* Sc$_6$PdSe$_5$ (space group C2/m): ML-r2SCAN+rVV10 interband imaginary permittivity ε″ at 3 eV 4.6
* In$_{0.5}$Ga$_{0.5}$As$_{0.9375}$P$_{0.0625}$/AlAs$_{1-x}$Sb$_x$ (x = 0.5625) heterojunction on a (001) In$_{0.25}$Ga$_{0.75}$As substrate: ML-HSE06 + spin-orbit coupling estimated band gap of AlAs$_{0.4375}$Sb$_{0.5625}$ 1.3 eV